# Values estimated by a neural network for real and hypothetical materials

crystal  symmetry  functional  result
Ce6 Sc23 Si1  Fm-3m  ML-r²SCAN  current spin polarization -4 %
ZrRh6Ge4  P-6m2  ML-r²SCAN  ν 0.34
barium tellurite (BaTeO<sub>3</sub>)  P6<sub>3</sub>/mmc  ML-r²SCAN  longitudinal acoustic velocity 3.7 km s⁻¹
C<sub>12</sub>H<sub>16</sub>O<sub>3</sub>  P-1  ML-r2SCAN+rVV10 shifted to the HSE06 gap  589 nm birefringence 0.22
Tb1 Zn7  Fm-3m  ML-r²SCAN  root-mean-square Fermi velocity 10 ×10⁵ m/s
FrGaS2  P1  ML-r2SCAN+rVV10  predicted lowest direct energy gap with spin–orbit effects 3.3 eV
Ag6 Ba2 Co7 P8  C2/m  ML-r²SCAN  reflectance at a wavelength of 650 nm 49 %
Sr3FePtO7  I4mm  ML-r2SCAN+U  Im ε<sub>inter</sub> at ħω = 5 eV 2.2
As2 Mo1 O6  P2<sub>1</sub>2<sub>1</sub>2  ML-r2SCAN+rVV10 and r2SCAN  mean longitudinal optical phonon energy 63 meV
BaZrO<sub>3</sub>(100)/SiO<sub>2</sub>(100) (P4<sub>1</sub>2<sub>1</sub>2)  -  ML-r2SCAN+rVV10  dipole-induced potential shift at the interface -2.7 eV
Dy5V3P2O20  C2/c  ML-r²SCAN  V/N 12 A^3/atom
Al1 Au1 O1 Se3  Imm2  ML-r2SCAN+rVV10  Im ε<sub>inter</sub> at ħω = 3 eV 6.6